Learned estimates of DFT results for real and hypothetical materials.

ML-r²SCAN gives the In–Ni antisite pair in InNi2S4 (space group Fd-3m) (charge: 0) an energy to exchange two nearby atoms of 0.75 eV.
ML-r²SCAN gives Mg and Ir on each other's sites in Hf4MgIr3 (space group I4/mmm) (charge: 0) an energy to exchange two nearby atoms of 1.15 eV.
ML-r²SCAN gives the Mg–Sn antisite pair in SnMgSiO5 (space group P-1) (charge: 0) an energy to exchange two nearby atoms of 1.06 eV.
ML-r²SCAN predicts that C and N on each other's sites in Al5C3N (space group P63mc) (charge: 0) has an energy to exchange two nearby atoms of -0.87 eV.
ML-r²SCAN predicts that the Ag–Ga antisite pair in Al4Ga3AgLa2 (space group P-4m2) (charge: 0) has an energy to exchange two nearby atoms of -0.06 eV.
ML-r²SCAN+rVV10 gives Si and Ag on each other's sites in KSi2Ag3Hg2S8 (space group P21/c) (charge: 0) an energy to exchange two nearby atoms of 2.27 eV.
ML-r²SCAN+U predicts that the Mn–Li antisite pair in LiMn2O4 (lithium manganate) (space group P41) (charge: 0) has an energy to exchange two nearby atoms of 1.17 eV.
ML-r²SCAN predicts that Co and Mn on each other's sites in Co2MnW (space group Fm-3m) (charge: 0) has an energy to exchange two nearby atoms of 0.14 eV.
ML-r²SCAN predicts that the Nb–Mg antisite pair in Pt9NbMg2 (space group P4/mmm) (charge: 0) has an energy to exchange two nearby atoms of 0.32 eV.
ML-r²SCAN predicts that the Si–Mn antisite pair in Mn2Si (space group Fddd) (charge: 0) has an energy to exchange two nearby atoms of 1.91 eV.
ML-r²SCAN gives the Sb–Sc antisite pair in ScTlSb2Mo2O12 (space group P21) (charge: 0) an energy to exchange two nearby atoms of 0.67 eV.
ML-r²SCAN predicts that the Ba–Pd antisite pair in RuPd2Ba3F18 (space group Pmc21) (charge: 0) has an energy to exchange two nearby atoms of 3.65 eV.
ML-r²SCAN+U gives the Y–Zn antisite pair in Y3Zn2O8 (space group C2/m) (charge: 0) an energy to exchange two nearby atoms of 1.02 eV.
ML-r²SCAN predicts that the Al–In antisite pair in AlInAuRh (space group P4mm) (charge: 0) has an energy to exchange two nearby atoms of 0.12 eV.
ML-r²SCAN gives the Fe–Co antisite pair in NiCo2Fe (space group I-4m2) (charge: 0) an energy to exchange two nearby atoms of 0.07 eV.
ML-r²SCAN gives Al and Si on each other's sites in SrAlSi (space group P63/mmc) (charge: 0) an energy to exchange two nearby atoms of 0.58 eV.
ML-r²SCAN gives the Pt–Si antisite pair in Pt3Zn2Si2 (space group Pbam) (charge: 0) an energy to exchange two nearby atoms of 1.85 eV.
ML-r²SCAN+rVV10 gives As and P on each other's sites in PAs2 (space group Pbam) (charge: 0) an energy to exchange two nearby atoms of 0.17 eV.
ML-r²SCAN gives Si and Ru on each other's sites in RuSi2 (space group Pnnm) (charge: 0) an energy to exchange two nearby atoms of 3.81 eV.
ML-r²SCAN gives the Li–Cd antisite pair in CdLi2SiSe4 (space group Pmn21) (charge: 0) an energy to exchange two nearby atoms of 0.43 eV.
ML-r²SCAN predicts that the In–Ni antisite pair in In7Ni3 (space group Im-3m) (charge: 0) has an energy to exchange two nearby atoms of 2.29 eV.
ML-r²SCAN predicts that the Mo–Ir antisite pair in AuIr7Mo7Zn2 (space group P-3m1) (charge: 0) has an energy to exchange two nearby atoms of 0.27 eV.
ML-r²SCAN predicts that the Zn–W antisite pair in ZnW7 (space group Cmme) (charge: 0) has an energy to exchange two nearby atoms of 1.47 eV.
ML-r²SCAN gives In and Ru on each other's sites in NbCoRuIn (space group F-43m) (charge: 0) an energy to exchange two nearby atoms of 1.79 eV.
ML-r²SCAN gives the Al–Zn antisite pair in Al3ZnLa4 (space group I4/mmm) (charge: 0) an energy to exchange two nearby atoms of -0.02 eV.
ML-r²SCAN+U gives the Sr–Fe antisite pair in Fe7Sc3Sr9O24 (space group R-3c) (charge: 0) an energy to exchange two nearby atoms of 3.02 eV.
ML-r²SCAN predicts that the P–Y antisite pair in YP5O14 (yttrium ultraphosphate) (space group C2/c) (charge: 0) has an energy to exchange two nearby atoms of 4.94 eV.
ML-r²SCAN predicts that the Fe–Si antisite pair in Fe13Si3 (space group Amm2) (charge: 0) has an energy to exchange two nearby atoms of -0.11 eV.
ML-r²SCAN+rVV10 gives the As–Al antisite pair in GaAl5As5P (space group Pmm2) (charge: 0) an energy to exchange two nearby atoms of 2.85 eV.
ML-r²SCAN gives the Pd–Si antisite pair in Pd2ScSi (space group Fm-3m) (charge: 0) an energy to exchange two nearby atoms of 1.09 eV.
ML-r²SCAN predicts that the Sc–Zr antisite pair in Sc3Zr3Si6Ge6C2 (space group R-3m) (charge: 0) has an energy to exchange two nearby atoms of 0.08 eV.
ML-r²SCAN gives the Zn–Mo antisite pair in Zn8Mo3 (space group C2/m) (charge: 0) an energy to exchange two nearby atoms of 1.71 eV.